Approximate values from a learned model for real and hypothetical materials (not simulated directly).

NaAuHfO3 (Imma) was studied in ML-r2SCAN, where its high-frequency dielectric constant ε∞ equals 4.7. Within ML-r2SCAN with HSE06 band edges, Ti-site Nb (Nb(Ti)) in TiSnO4 (Cm) (at the chemical potential limit most favorable to the defect) (remark: further charges may be stable) is found to have a formation energy (EF = Eg/2) of -0.4 eV.